- amorphous Si61Fe29Al10 oxynitride with 95% N: ML-r²SCAN with HSE06's shift (remark: a learned potential made the glass; this method failed a lab check) predicted optical band gap (Tauc) 3.6 eV
- Bi3Br4Cd2 [P3]: ML-DFT-HSE06 predicted band gap 0.9 eV
- Co12Ni4Si7Y6(1 1 0) surface [P4/nmm]: ML-DFT-r2SCAN surface formation energy 1.9 J m-2
- AsOTi3 [Pmn2_1]: ML-DFT-PBEsol incompressibility 170 GPa